Q: What does ML-r²SCAN+rVV10 with HSE06 band edges give for the body-centered cubic W(110)/Bi₂O₂Se(103) interface (remark: this method failed a lab check)?
A: The n-SBH is -0.49 eV.

Q: What does ML-r²SCAN+rVV10 with HSE06 band edges give for the TiSi₂(111) [Fddd]/SiSe₂(100) interface (remark: this method failed a lab check)?
A: The n-SBH is 0.65 eV.

Q: What does ML-r²SCAN+rVV10 with HSE06 band edges give for the Zr₃O(0001)/ZnSe(110) interface (remark: this method failed a lab check)?
A: The n-SBH is 0.28 eV.

Q: What does ML-r²SCAN+rVV10 with HSE06 band edges give for the MgPd(100)/NaF(100) interface (remark: this method failed a lab check)?
A: The n-SBH is 2.90 eV.

Q: What does ML-r²SCAN+rVV10 with HSE06 band edges give for the rock-salt NbN(100)/NaYS₂(0001) interface (remark: this method failed a lab check)?
A: The n-SBH is 1.19 eV.

Q: What does ML-r²SCAN+rVV10 with HSE06 band edges give for the Tl(0001)/ZnIn₂O₄(110) [Fd-3m] interface (remark: this method failed a lab check)?
A: The n-SBH is -0.06 eV.

Task: estimate the ML-r²SCAN+rVV10 with HSE06 band edges result for Fm-3m Al(111) on Pbca ZnSb(001) (remark: this method failed a lab check).
Answer: n-SBH 0.51 eV

Q: What does ML-r²SCAN+rVV10 with HSE06 band edges give for the AuSn(0001)/Ba₂TiSi₂O₈(100) interface (remark: this method failed a lab check)?
A: The n-SBH is 1.39 eV.